Neither calculated nor measured, every value below is a machine-learned model's estimate of what the named method would find. Some random noise has been added.

Q: What is the estimated HSE06 pairing energy (isolated neutral defects minus neutral pair, positive if bound) for the Pt_i defect directly beside the Na_i defect in ZrO2? A: about 0.4 eV.
Result for a complex of Te substituting for S and substitutional Zr on the W site at nearest-neighbour separation in bulk 2H-WS2, estimated HSE06 level, pair binding energy (neutral charge states, negative if unbound): -0.1 eV.
We report the estimated HSE06 pair dissociation energy (energy needed to split the neutral pair into isolated neutral defects) for a pair of adjacent defects in polar orthorhombic HfO2 comprising As at a site normally held by O and Br at a site normally held by O as about 4.05 eV.
We report the estimated HSE06 complex binding energy (sum of the two neutral formation energies minus that of the neutral pair) for interstitial Ta directly beside substitutional Pd on the Si site in 4H-SiC as 4.9 eV.
The defect-pair binding energy (all species neutral, positive for attraction) obtained with estimated HSE06 for the nearest-neighbour pair of one Te atom in place of a host S atom and the Pt_Zn substitutional defect in zinc-blende ZnS is 0.6 eV.
The estimated HSE06 complex binding energy (sum of the two neutral formation energies minus that of the neutral pair) for the nearest-neighbour configuration of interstitial Pd and one Ca atom in place of a host Al atom in Al2O3 (R-3c) is 5.59 eV.
Applied to a pair of adjacent defects in La2O3 (P-3m1) comprising a single N atom replacing O and the Al_La substitutional defect, estimated HSE06 gives the pair binding energy (energy of the isolated neutral defects minus that of the neutral pair) as 0.0 eV.
We consider a vacant Se site directly beside an adsorbed Li atom in monolayer MoSe2, for which the estimated HSE06 pair binding strength (energy by which the neutral pair lies below its separate neutral constituents) is 2.0 eV.
The value we adopt for the estimated HSE06 association energy (energy released on pairing, with all species neutral) of a pair of adjacent defects in rhombohedral LaAlO3 comprising As on the O sublattice and interstitial Mo is 4.7 eV.
In the case of the 1NN complex of an added Pd atom on top of the layer with the W_Mo substitutional defect in monolayer MoSe2, the binding energy (separated minus paired, all defects neutral) from estimated HSE06 is about 1.18 eV.
Estimated HSE06 predicts the defect-pair binding energy for the 1NN complex of Cr at an interstitial site with one N atom in an interstitial position in wurtzite GaN (remark: all defects neutral) to be about 3.6 eV.
Result for Sc at a site normally held by Ga immediately neighbouring the V_Zn defect in crystalline InGaZnO4, with Ga and Zn ordered in rows, estimated HSE06 level, binding energy (drop in energy from two distant neutral defects to one neutral pair): 0.69 eV.
In this work, the pair binding energy (neutral charge states, negative if unbound) for a pair of adjacent defects in monolayer WSe2 comprising an added S atom on top of the layer and one Ru atom adsorbed on the sheet at the estimated HSE06 level is 2.39 eV.
Checked the estimated HSE06 defect-defect binding energy for a vacant Mo site adjacent to an adsorbed O atom in monolayer MoSe2 (remark: all defects neutral) and got 1.63 eV.
Method: estimated HSE06; property: defect binding energy (pair and separate parts all uncharged, positive means bound); structure: the 1NN complex of one Ca atom in place of a host Si atom with a single In atom replacing Si in zircon, ZrSiO4; value: 1.0 eV.
